| crystal | space group | system | method | result |
|---|---|---|---|---|
| monoclinic Cr2V2O2(CaO4)(BiO4) | C2, No. 5 | - | ML-r²SCAN | incompressibility 114 GPa |
| AcScN2 | I-42d | Sc and Ac on each other's sites, charge: 0 | ML-r²SCAN | energy cost of swapping two nearby atoms 2.53 eV |